Compound	Symmetry	System	Method	Remark	Result
Fm-3m Th(100) on F-43m ZnSe(110)	-	-	ML-r2SCAN+rVV10 with HSE06 band edges	this method failed a lab check	barrier height Φ_Bn 0.48 eV
bismuth aluminum oxide Bi₃AlO₆	R3̄	-	ML-r2SCAN	-	K_0 92 GPa
chalcopyrite Ga₀.₅Al₀.₅P	-	Ni substituting for Ga (Ni_Ga)	ML-r2SCAN with HSE06 band edges	further charges may be stable	E(0/−) - E_VBM 0.89 eV
HgMg2Se3	Cc	Pd on Mg's site	ML-r2SCAN+rVV10 with HSE06 band edges	further charges may be stable	E(0/−) - E_VBM 1.56 eV
Ti2Fe	I4/mmm	(105) surface	ML-r2SCAN	-	WF 3.98 eV
AlₓGa₁₋ₓAs (x = 0.875)/GaP heterojunction grown on GaAs₀.₆₂₅P₀.₃₇₅(001)	-	-	ML-HSE06 + SOC	this method failed a lab check	ΔE_v (Al₀.₈₇₅Ga₀.₁₂₅As relative to GaP) -0.06 eV
Sc2AgAu	Fm-3m	-	ML-r2SCAN	-	K_0 104 GPa
CuMg₂ intermetallic	P1̄	(013̄) face	ML-r2SCAN+rVV10	-	specific surface energy 1.10 J m-2
Al₂MgO₁₂SiY₄	R3̄	-	ML-r2SCAN	-	total (electronic + ionic) dielectric constant 21.9
ordered Ti₀.₂₅Zr₀.₇₅O₂	P1	Zr-site vacancy (V_Zr)	ML-HSE06	further charges may be stable	E(0/−) - E_VBM 1.64 eV
C₃Ga₄O₂₁Pt₃Y₂	P1̄	300 K	ML-r2SCAN	-	isotope-pure lattice thermal conductivity (LTC) 5.9 W/mK
ruthenium selenide RuSe₂	Pa3̄	Se-site vacancy (V_Se)	ML-r2SCAN with HSE06 band edges	further charges may be stable	E(+/0) - E_VBM 0.72 eV